Q: What does ML-DFT-r2SCAN give for LaGdO₃ (lanthanum gadolinium oxide) [No. 156]?
A: The effective mass of electrons is 2.66 m_0.

Q: What does ML-r2SCAN with HSE06 band edges give for the point defect Hᵢ in SrCaZnP₂ (strontium calcium zinc phosphide) [No. 36] (optimal growth conditions for forming the defect) (remark: further charges may be stable)?
A: The formation energy with the Fermi level at midgap is 1.16 eV.

Task: estimate the ML-DFT-r2SCAN result for amorphous Bi46Te30Zr17Hf7 oxide (remark: a learned potential made the glass).
Answer: zero-frequency dielectric constant 22.9

Q: What does ML-DFT-HSE06 give for YGa₃S₆ (yttrium gallium sulfide) [No. 166]?
A: The predicted band gap is 1.64 eV.

Task: estimate the ML-DFT-r2SCAN result for Pd₃Ni/a-SiO₂ (remark: a learned potential made the glass; this method failed a lab check).
Answer: effective gate work function φm,eff 4.72 eV

Task: estimate the ML-RPBE result for a (1 3 0)-oriented surface of Mo₃CuB₃ (molybdenum copper boride) [No. 63].
Answer: DFT-RPBE adsorption energy E_ads of C 1.48 eV

Q: What does ML-DFT-PBEsol give for Pa₃Li₂B₆C₁₅ [No. 115]?
A: The predicted band gap is 0.00 eV.

Task: estimate the ML-DFT-r2SCAN result for amorphous 48MgO-43SiO₂-9TiO₂ (mol%) (remark: a learned potential made the glass).
Answer: predicted Eg (with band tails) 3.33 eV

Q: What does ML-r2SCAN, from the Fermi surface give for Y₂TiMo₃ intermetallic [No. 166]?
A: The average plasma frequency ωp is 4.17 eV.

Task: estimate the ML model of a dielectric-dependent hybrid+SOC result for the junction between PbZr₀.₂₅Ti₀.₇₅O₃ and NaNbO₃, coherently strained to (001)-oriented Ba₀.₅Pb₀.₅TiO₃ (remark: this method failed a lab check).
Answer: conduction band offset Ec(NaNbO₃) − Ec(PbZr₀.₂₅Ti₀.₇₅O₃) -0.18 eV

Q: What does ML-DFT-r2SCAN give for Ir alloyed with Br (T = 550 K)?
A: The Gibbs free energy of grain boundary segregation is -1.82 eV.

Q: What does ML-DFT-HSE06 give for Ga2Se5 [Pnnm]?
A: The formation energy from the elements is -0.47 eV/atom.

Q: What does ML-DFT-HSE06 give for the point defect F_{O} in CaAl₂O₄ (calcium aluminum oxide) [No. 11] (remark: further charges may be stable)?
A: The (+/0) donor level above the valence band is 6.24 eV.

Task: estimate the ML model of a dielectric-dependent hybrid+SOC result for the junction between SrSnO₃ and BiAl₀.₂₅Sc₀.₇₅O₃, coherently strained to (001)-oriented KTaO₃ (remark: this method failed a lab check).
Answer: conduction band offset Ec(BiAl₀.₂₅Sc₀.₇₅O₃) − Ec(SrSnO₃) 0.42 eV

Q: What does ML-DFT-r2SCAN give for LiLa₄Tl₃ intermetallic [No. 74]?
A: The plasma energy is 1.75 eV.

Task: estimate the ML-DFT-r2SCAN result for Y₅Ru₂Bi intermetallic [No. 140].
Answer: elastic shear modulus 21.6 GPa

Task: estimate the ML-DFT-r2SCAN result for KYC₂N₄ [No. 60].
Answer: formation energy from the elements -0.88 eV/atom

Q: What does ML-RPBE give for a (1 1 0)-oriented surface of Th₃Ir₃Sb₄ (thorium iridium antimonide) [No. 220]?
A: The DFT-RPBE adsorption energy E_ads of C is 2.74 eV.

Task: estimate the ML-DFT-r2SCAN result for ZrNi₃Zn₉ intermetallic [No. 173].
Answer: predicted band gap 0.00 eV

Task: estimate the ML-DFT-r2SCAN result for Mg₄TaPd₅ intermetallic [No. 123].
Answer: formation energy from the elements -0.60 eV/atom

Task: estimate the ML-r2SCAN+U result for Sr₉Co₂Mn₅O₂₁ (strontium cobalt manganese oxide) [No. 15].
Answer: bulk modulus B 117 GPa

Task: estimate the ML-DFT-r2SCAN result for Co12AgPd7Ru4 [P21/m].
Answer: plasma energy 3.71 eV

Task: estimate the ML-r2SCAN+rVV10 result for a (1 9 0)-oriented surface of Ra₂VO₅ (radium vanadium oxide) [No. 36].
Answer: IP 4.88 eV

Q: What does ML-DFT-r2SCAN give for a (2 1 0)-oriented surface of LuInO₃ (lutetium indium oxide) [No. 126]?
A: The IP is 5.71 eV.

Task: estimate the ML-r2SCAN+U result for NaGaCr₄O₆ (sodium gallium chromium oxide) [No. 21].
Answer: bulk modulus B 122 GPa

Q: What does ML-DFT-r2SCAN give for amorphous 54SiO₂-22.6Al₂O₃-21.2Ta₂O₅-2.2Y₂O₃ (mol%) (remark: a learned potential made the glass)?
A: The predicted Eg (with band tails) is 3.82 eV.

Task: estimate the ML-DFT-r2SCAN result for a (2 1 -1)-oriented surface of Mg₇In₄Co₃Au₅ intermetallic [No. 1].
Answer: work function Φ 4.01 eV

Task: estimate the ML-DFT-r2SCAN result for TaIr on CdTe(001).
Answer: specific interfacial energy 1.28 J m⁻²

Task: estimate the ML-r2SCAN+rVV10 result for Ac₁₆Se₃S₉ [No. 187] (remark: without LO-TO splitting).
Answer: top zone-centre optical mode 227 cm⁻¹

Task: estimate the ML-r2SCAN with hybrid band edges result for amorphous Hf1O1.71N0.19 on InGaAs2 (remark: a learned potential made the glass; this method failed a lab check).
Answer: conduction band discontinuity (barrier for electrons) 2.64 eV

Task: estimate the ML-DFT-r2SCAN result for a (1 1 0)-oriented surface of Co₂Rh₅Ir₂ intermetallic [No. 12].
Answer: γ_surf 2.55 J m⁻²

Q: What does ML-r2SCAN with HSE06 band edges give for Be vacancy in BeO [P42/mnm] (in the growth that favours it most) (remark: further charges may be stable)?
A: The formation energy with the Fermi level at midgap is 0.06 eV.